Approximate values: calculated results with some random noise added.

For a C substitutional on O (C_O) in ZrHfO4 (Pc, atomically ordered alloy) (remark: the host may rearrange around C_O(+6); C_O(+6) may not be converged; the host may rearrange around C_O(+4)), the approximate r2SCAN charge-state transition level (6+/4+) referenced to the VBM is about 1.61 eV.
In the approximate HSE06 description of the Ta–Y complex (Ta_Hf–Y_Hf) in o-HfO2 (Pca2_1), the charge-state transition level (+/0) referenced to the VBM is 0.9 eV.
At the approximate r2SCAN level, the charge-state transition level (+/-) referenced to the VBM for a B substitutional on Be (B_Be) in bromellite (BeO) is 6.47 eV.
The approximate r2SCAN data give the charge-state transition level (0/-) referenced to the VBM for the N–Sn complex (N_O–Sn_Si) in low quartz (SiO2) as about 3.01 eV.
The table lists the approximate HSE06 charge-state transition level (-/2-) referenced to the VBM for the Ca–F complex (Ca_Ga–F_i) in GaN (remark: Ca_Ga–F_i can rearrange into a lower defect) as 1.12 eV.
Approximate r2SCAN predicts the charge-state transition level (-/2-) referenced to the VBM for the Mg–Ti complex (Mg_Si–Ti_Si) in β-Si3N4 to be 1.2 eV.
Evaluating the charge-state transition level (-/2-) referenced to the VBM for Be on Si's site next to Ge on Si's site in 4H-SiC (P63mc) with approximate r2SCAN gives about 0.99 eV.
The charge-state transition level (+/0) referenced to the VBM that approximate PBE0 assigns to the vacancy–H complex (V_Zr–H_i) in m-ZrO2 (remark: the host may rearrange around v_Zr–H_i(+1); the host may rearrange around v_Zr–H_i(0)) is 1.9 eV.
Method: approximate r2SCAN; property: charge-state transition level (+/-) referenced to the VBM; structure: Te on P's site in zinc-blende GaP (F-43m) (remark: the host may rearrange around Te_P(-1); at or just beyond a band edge in HSE06); value: 2.10 eV.
The value we adopt for the approximate HSE06 charge-state transition level (3-/4-) referenced to the VBM of a gallium–phosphorus divacancy (V_Ga–V_P) in GaP (remark: the host may rearrange around v_Ga–v_P(-4)) is about 2.43 eV.
This section concerns the Mg–vacancy complex (Mg_Ga–V_Ga) in GaAs (remark: Mg_Ga–v_Ga can rearrange into a lower defect), whose charge-state transition level (2-/3-) referenced to the VBM in approximate r2SCAN is 0.75 eV.
